{"formula": "interface of strontium zirconate with Sr₀.₅Pb₀.₅SnO₃, pseudomorphic on AgTaO₃(001)", "xc": "an ML model of a dielectric-dependent hybrid + spin-orbit coupling", "remark": "this method failed a lab check", "hole barrier from the first layer into the second [eV]": -1.0}